# Values estimated by a neural network for real and hypothetical materials

## niobium(110)/tungsten trioxide (010) interface
ML-r2SCAN+rVV10 results
remark: this method failed a lab check
reversible work per unit area to separate the interface into two free surfaces: 2.61 J m⁻²

## tetragonal Ba4SbAsO (I4mm)
ML-HSE06 results
electronic contribution to the dielectric constant: 7.36

## copper containing dissolved yttrium at 400 kelvin
ML-r²SCAN results
free energy of grain boundary segregation: -1.47 eV

## (110)-oriented orthorhombic CoMgGe2 surface (Cmcm)
ML-r²SCAN results
vacuum work function: 3.85 eV

## orthorhombic Sn2AlCuSi4As4 (C222)
ML-HSE06 results
formation enthalpy: -0.11 eV per atom

## Tl2Se2S (C2/m)
ML-r2SCAN+rVV10 results
electron band mass: 0.273 mₑ

## triclinic Sn3Al4O12 (P-1), point defect P_i
an ML model of the study of a defect (r2SCAN, against HSE06's band edges) results
remark: further charges may be stable
defect formation energy (DFE) with EF at the center of the band gap, under defect-favoring growth conditions: 1.27 eV

## (021)-oriented monoclinic SnKRbSi3As6 surface (C2/c)
ML-r²SCAN results
ionisation energy: 3.98 eV

## amorphous Si–B–P–O (16.5 at.% Si, 12 at.% B, 5.8 at.% P and 65.6 at.% O)
ML-r2SCAN+rVV10 results
remark: a learned potential made the glass
volumetric mass density: 2.16 g/cm3

## tungsten(100) [Im-3m] on top of PdP2O6(010) [Pmna]
ML-r2SCAN+rVV10 results
remark: this method failed a lab check
work per unit area to separate the interface into two free surfaces: 2.25 J m⁻²

## cobalt aluminide (110)/ditantalum silicide (101) interface
ML-r2SCAN+rVV10 results
remark: this method failed a lab check
reversible work per unit area to separate the interface into two free surfaces: 4.07 J m⁻²

## Mg3ZnCdSbAs3 (P-31c), interstitial As
ML-r2SCAN with HSE06 band edges results
remark: further charges may be stable
ε(0/1-) − Ev: 0.10 eV